compound  functional  remark  work of separation [J m⁻²]
monoclinic ZnSiO$_{3}$(110) with a rock-salt KF(100) overlayer  ML-r2SCAN+rVV10  this method failed a lab check  0.5
I-42d AgInTe2(110) on P42/mmc PtS(101)  ML-r2SCAN+rVV10  this method failed a lab check  0.9